## iridium (001) coating on CrB-structured niobium monoboride (010)
ML-r2SCAN+rVV10 results
remark: this method failed a lab check
work of separation: 5.8 J/m²

## Ni₂SiP₃ (R3̄)
ML-r2SCAN results
estimated band gap: 0.0 eV